# Output of a DFT surrogate for possibly hypothetical materials (not simulated directly)

Q: What does ML-r²SCAN give for CaPdF4 (I4/mcm)?
A: The in-plane electron effective mass m*_ab is 3.1 m0.

Q: What does ML-r2SCAN+rVV10 give for Rb2HfThAg2Cl12 (P-31c)?
A: The in-plane electron effective mass m*_ab is 14.1 m0.

Q: What does ML-r2SCAN+rVV10 give for Na3Np3HfTe8 (R-3m, No. 166)?
A: The in-plane electron effective mass m*_ab is 0.34 m0.

Task: estimate the ML-r²SCAN result for Sr5PrTa2OsO15 (P-31c, No. 163).
Answer: in-plane electron effective mass m*_ab 3.5 m0

Task: estimate the ML-r2SCAN+rVV10 result for In2SeTe2 (P-3m1, No. 164).
Answer: in-plane electron effective mass m*_ab 0.233 m0

Q: What does ML-r²SCAN give for RbLiPbF6 (P42nm, No. 102)?
A: The in-plane electron effective mass m*_ab is 1.19 m0.

Task: estimate the ML-r2SCAN+rVV10 result for K2ReI5Cl (I4mm, No. 107).
Answer: in-plane electron effective mass m*_ab 1.38 m0

Q: What does ML-r²SCAN give for NaLaZrO4 (P4/nmm, No. 129)?
A: The in-plane electron effective mass m*_ab is 0.51 m0.

Task: estimate the ML-r²SCAN result for Cs2TaO3F (I4mm, No. 107).
Answer: in-plane electron effective mass m*_ab 0.42 m0

Q: What does ML-r²SCAN give for AuBiF6 (R-3, No. 148)?
A: The in-plane electron effective mass m*_ab is 7.2 m0.

Q: What does ML-r²SCAN give for Sr2CdV2O8 (R-3m)?
A: The in-plane electron effective mass m*_ab is 3.3 m0.

Q: What does ML-r2SCAN+rVV10 give for BaSnP2 (I-42d, No. 122)?
A: The in-plane electron effective mass m*_ab is 0.51 m0.

Q: What does ML-r²SCAN give for Na3ZnH5 (I4/mcm, No. 140)?
A: The in-plane electron effective mass m*_ab is 0.81 m0.

Task: estimate the ML-r2SCAN+rVV10 result for Ba2PAt (R-3m, No. 166).
Answer: in-plane electron effective mass m*_ab 0.45 m0

Q: What does ML-r2SCAN+rVV10 give for Ag2SnClF5 (I4mm, No. 107)?
A: The in-plane electron effective mass m*_ab is 0.49 m0.

Q: What does ML-r2SCAN+rVV10 give for K2Na2La3ScSe4S4 (R-3m, No. 166)?
A: The in-plane electron effective mass m*_ab is 0.73 m0.

Q: What does ML-r²SCAN give for SnCo(SeCN)4 (I-4, No. 82)?
A: The in-plane electron effective mass m*_ab is 6.7 m0.

Q: What does ML-r2SCAN+U give for CaCoRuO6 (P312, No. 149)?
A: The in-plane electron effective mass m*_ab is 3.5 m0.

Q: What does ML-r²SCAN give for KFrGeF6 (P312, No. 149)?
A: The in-plane electron effective mass m*_ab is 0.58 m0.

Q: What does ML-r²SCAN give for Rb2Th(ScO3)2 (R-3m, No. 166)?
A: The in-plane electron effective mass m*_ab is 0.88 m0.

Task: estimate the ML-r2SCAN+U+rVV10 result for Rb2IrCl5 (I4mm, No. 107).
Answer: in-plane electron effective mass m*_ab 1.07 m0

Task: estimate the ML-r²SCAN result for CaBiTaO6 (P-31c, No. 163).
Answer: in-plane electron effective mass m*_ab 0.58 m0

Q: What does ML-r²SCAN give for Rb2TlRh3F12 (R-3m, No. 166)?
A: The in-plane electron effective mass m*_ab is 3.9 m0.

Q: What does ML-r2SCAN+rVV10 give for RbNa2SbS4 (P3221, No. 154)?
A: The in-plane electron effective mass m*_ab is 0.93 m0.